* monoclinic YHCNCl (#11): ML-r²SCAN Young's modulus 57 GPa
* orthorhombic AlSi3N5 (#36): ML-r²SCAN hole density of states mass 3.7 m_e